Compound, Symmetry, Method, Largest magnetic moment from the spin density integrated over an atomic sphere [μB]
Na₄Cu₃H₂As₄O₁₆, "P2₁/c, No. 14", ML-r²SCAN+U, 0.7
Li2Co3IBr7, Cc, ML-r²SCAN+U+rVV10, 2.7
NiCuLaP₂, "I-4m2, No. 119", ML-r2SCAN meta-GGA, 0.3
Co₂YAsN, "Cmcm, No. 63", ML-r2SCAN meta-GGA, 1.1
IrZn₃NaO₆, "R-3c, No. 167", ML-r2SCAN meta-GGA, 0.8
MoMnLiO₄Cl, "P2₁/m, No. 11", ML-r²SCAN+U, 4.2
Ba₆AlCrSi₄Pd₂, "P-1, No. 2", ML-r2SCAN meta-GGA, 3.4
TiMnGeO5, P3, ML-r²SCAN+U, 4.2
V₄GaLiO₈, "I-4, No. 82", ML-r²SCAN+U, 1.5
MoNb₂Se₄S₂, "R3m, No. 160", ML-r²SCAN+rVV10, 0.5
Ir₅Rh₄, "Immm, No. 71", ML-r2SCAN meta-GGA, 0.4
InRuY₂C, "P4/mmm, No. 123", ML-r2SCAN meta-GGA, 0.2